Task: estimate the ML-HSE06 result for Cs2CaZn2S4 (C2/m, no. 12).
Answer: predicted VBM–CBM gap 3.4 eV

Q: What does ML-HSE06 give for BaZrF6 (barium fluorozirconate) (Fm-3m, no. 225)?
A: The predicted VBM–CBM gap is 9.2 eV.

Task: estimate the ML-HSE06 result for Sr3Y(BO3)3 (R-3).
Answer: predicted VBM–CBM gap 6.4 eV

Q: What does ML-HSE06 give for Nb6V2C3P6 (C2/m, no. 12)?
A: The predicted VBM–CBM gap is 0.0 eV.

Q: What does ML-HSE06 give for KGa2Te6Cl9 (P1, no. 1)?
A: The predicted VBM–CBM gap is 2.0 eV.

Task: estimate the ML-HSE06 result for Gd(SH)3 (P63/m).
Answer: predicted VBM–CBM gap 3.3 eV

Task: estimate the ML-DD-RSH-CAM with spin-orbit coupling result for P4O6 (phosphorus(III) oxide) (P-6m2, no. 187).
Answer: predicted VBM–CBM gap 5.9 eV

Task: estimate the ML-HSE06 result for SrMnAsH (R-3m, no. 166).
Answer: predicted VBM–CBM gap 1.7 eV

Task: estimate the ML-HSE06 result for Li4PaSe4 (C2/m, no. 12).
Answer: predicted VBM–CBM gap 2.5 eV

Task: estimate the ML-HSE06 result for Y7ScO12 (P-1, no. 2).
Answer: predicted VBM–CBM gap 5.8 eV

Q: What does ML-HSE06 give for PbLu2S4 (Pnma, no. 62)?
A: The predicted VBM–CBM gap is 2.9 eV.

Q: What does ML-HSE06 give for BaMg7Ti8F48 (Pc, no. 7)?
A: The predicted VBM–CBM gap is 6.5 eV.